Machine-learning estimates, not calculations

Crystal	System	Functional	Binding energy for E_F pinned at the host's own trapped hole's level [eV]
polar orthorhombic HfO2	Ca on Hf's site next to interstitial C	ML-estimated HSE06	0.57